# Estimates from a network trained on simulations for possibly hypothetical materials (not first-principles results)

[ML-r2SCAN+rVV10] amorphous 67ZnO–26.6SiO2–6.4Ga2O3 (mol%) (remark: a learned potential made the glass): Young's modulus = 85 GPa
[ML-r2SCAN+rVV10] amorphous Ga5Se95 (remark: a learned potential made the glass): Young's modulus = 13 GPa
[ML-r2SCAN meta-GGA] amorphous Fe58Hf25Si17 (remark: a learned potential made the glass; the modulus is about 15% above a fully relaxed glass's): Young's modulus = 137 GPa
[ML-r2SCAN meta-GGA] amorphous Cu55Nb13B18Ga14 (remark: a learned potential made the glass; the modulus is about 15% above a fully relaxed glass's): Young's modulus = 118 GPa
[ML-r2SCAN+rVV10] amorphous Ta64Ge36 oxide (remark: a learned potential made the glass): Young's modulus = 79 GPa
[ML-r2SCAN+rVV10] amorphous Ti0.83Hf0.17O1.357N0.429 (remark: a learned potential made the glass): Young's modulus = 152 GPa
[ML-r2SCAN+rVV10] amorphous Al54B22H20O4 at 2.143 g/cm³ (remark: a learned potential made the glass): Young's modulus = 112 GPa
[ML-r2SCAN+rVV10] amorphous 70.2TiO2–19Nb2O5–10.7SiO2 (mol%) (remark: a learned potential made the glass): Young's modulus = 96 GPa
[ML-r2SCAN+rVV10] amorphous 41La2O3–23Ta2O5–36.1TiO2 (mol%) (remark: a learned potential made the glass): Young's modulus = 89 GPa
[ML-r2SCAN+rVV10] amorphous Sn83Zn11Ge6 oxide (remark: a learned potential made the glass): Young's modulus = 122 GPa
[ML-r2SCAN+rVV10] amorphous Fe13W12Te75 (remark: a learned potential made the glass): Young's modulus = 24 GPa
[ML-r2SCAN+rVV10] amorphous 37Nb2O5–63SiO2 (mol%) (remark: a learned potential made the glass): Young's modulus = 59 GPa
[ML-r2SCAN+rVV10] amorphous B94Si6 oxide (remark: a learned potential made the glass): Young's modulus = 33 GPa
[ML-r2SCAN+rVV10] amorphous Sb44Se35Te21 (remark: a learned potential made the glass): Young's modulus = 20 GPa
[ML-r2SCAN+rVV10] amorphous Ge22Se65Hf13 (remark: a learned potential made the glass): Young's modulus = 22 GPa
[ML-r2SCAN+rVV10] amorphous 66La2O3–34Nb2O5 (mol%) (remark: a learned potential made the glass): Young's modulus = 79 GPa
[ML-r2SCAN+rVV10] amorphous As9Sb12Te79 (remark: a learned potential made the glass): Young's modulus = 20 GPa
[ML-r2SCAN+rVV10] amorphous B60Ge23Ti17 oxide (remark: a learned potential made the glass): Young's modulus = 39 GPa
[ML-r2SCAN+rVV10] amorphous Zr0.5Al0.31Hf0.19O0.981N0.576 (remark: a learned potential made the glass): Young's modulus = 155 GPa
[ML-r2SCAN+rVV10] amorphous Si0.84Ga0.16O0.591N0.886 (remark: a learned potential made the glass): Young's modulus = 173 GPa
[ML-r2SCAN+rVV10] amorphous Ge20As4S61Se15 (remark: a learned potential made the glass): Young's modulus = 12 GPa
[ML-r2SCAN+rVV10] amorphous 52.3SnO2–16.3Ga2O3–16.3SiO2–15.1ZnO (mol%) (remark: a learned potential made the glass): Young's modulus = 113 GPa
[ML-r2SCAN+rVV10] amorphous Hf0.51Al0.49O1.212N0.362 (remark: a learned potential made the glass): Young's modulus = 164 GPa
[ML-r2SCAN+rVV10] amorphous Si54N31H15 (mass density 2.255 g cm⁻³) (remark: a learned potential made the glass): Young's modulus = 117 GPa